a-As42Te34In24
functional: ML-r²SCAN+rVV10
remark: a learned potential made the glass
density: 5.60 g/cm³

Co2Ni5La (space group R3m)
functional: ML-r²SCAN
bulk modulus: 146 GPa

amorphous ZrO2 with a largely disordered CaPt metal gate
functional: ML-r²SCAN
remark: a learned potential made the glass
unrelaxed work of separation: 3.61 J/m²

Tl2AgIn3F12 (space group R-3m)
functional: ML-r²SCAN
bulk modulus: 43.1 GPa

Ta (tantalum) (space group P63/mmc), dilute solid solution of aluminum
functional: ML-r²SCAN
heat of solution from its element: -0.62 eV

Cs2SeCl2F4 (space group Fmmm)
functional: ML-r²SCAN+rVV10
mean electron mass: 1.61 electron masses

Ba2Mg2MnCr4S12 (space group I4/mmm)
functional: ML-r²SCAN+rVV10
energy of formation: -1.37 eV per atom

a-Hf34Zr28N20Ni18 (ρ = 2.766 g/cm³)
functional: ML-r²SCAN+rVV10
remark: a learned potential made the glass
Young's modulus: 153 GPa

Ti2Zn (space group I4/mmm)
functional: ML-r²SCAN
resistivity at 300 K: 45.7 μΩ cm

Ca2Ge (011) with a SrHCl (001) overlayer
functional: ML-r²SCAN+rVV10
remark: this method failed a lab check
work of separation: 0.42 J/m²

In0.25Al0.125Ga0.625As/InAs on InP(001)
functional: ML-HSE06 with spin–orbit coupling
remark: this method failed a lab check
electron barrier from the first layer into the second: -0.38 eV

CaSO4 (010) with a trigonal GeO2 (10-11) overlayer
functional: ML-r²SCAN+rVV10
remark: this method failed a lab check
work of separation: 0.79 J/m²

NbAsS5 (space group C2), (101) slab, from the bulk band edges
functional: ML-HSE06
ionization potential: 6.20 eV

NdN (100) covered by Pt (100)
functional: ML-r²SCAN+rVV10 with HSE06 band edges
remark: this method failed a lab check; 4f levels left out
electron barrier: -0.13 eV

Zn(0001) on Mo-ended MoC(0001) (tungsten carbide structure)
functional: ML-r²SCAN+rVV10
remark: this method failed a lab check
work of separation: 3.10 J/m²

InHfF5 (space group P21/c), (101) slab, from the bulk band edges
functional: ML-r²SCAN
ionization potential: 6.32 eV

Fr3AsS4 (space group C2)
functional: ML-HSE06
estimated band gap: 3.14 eV

SnGe2Cl6 (space group R-3)
functional: ML-HSE06
estimated band gap: 3.67 eV

SrYNi8N2 (space group P6/mmm)
functional: ML-r²SCAN, from the Fermi surface
mean plasma frequency: 2.57 eV

Sr3As2S6 (space group C2/c), (11-1) surface
functional: ML-r²SCAN
surface energy: 0.35 J/m²

NbC (100)/ML PtTe2 contact
functional: ML-r²SCAN+rVV10 with HSE06 band edges
remark: this method failed a lab check
electron barrier: 0.50 eV

a-Si0.87Ti0.05Al0.04Sr0.04O0.95N0.66
functional: ML-r²SCAN
remark: a learned potential made the glass
static dielectric constant: 6.90

La5YScAl2Ru (space group C2/m)
functional: ML-r²SCAN
estimated band gap: 0.00 eV

Y5Mo2Sn (space group I4/mcm)
functional: ML-r²SCAN
energy of formation: -0.18 eV per atom